Machine-learning estimates, not calculations

Crystal	Functional	Remark	Result
calcium(001) coating on zirconium monosilicide (210)	estimated r2SCAN+rVV10	this method has passed no lab check, and failed one on pairs that react	ideal work of separation (W_sep) 1.69 J/m2
film of rhodium trifluoride (0001) on niobium pentoxide (100)	estimated r2SCAN+rVV10	-	separation work 1.17 J/m2